Predictions of a model fitted to DFT for possibly hypothetical materials.

a-Al₀.₆Si₀.₄O₁.₇ on top of 4H-SiC
functional: ML-r2SCAN with hybrid band edges
remark: a learned potential made the glass; this method failed a lab check
electron barrier: 1.69 eV

a-AlGaO₃ on top of silicon
functional: ML-r2SCAN with hybrid band edges
remark: a learned potential made the glass; this method failed a lab check
electron barrier: 0.25 eV

a-Be₀.₈Al₀.₂O₁.₁ on top of gallium antimonide
functional: ML-r2SCAN with hybrid band edges
remark: a learned potential made the glass; this method failed a lab check
electron barrier: 3.30 eV

a-Be₀.₆Ta₀.₄S₁.₆ on top of gallium nitride
functional: ML-r2SCAN with hybrid band edges
remark: a learned potential made the glass; this method failed a lab check
electron barrier: 1.07 eV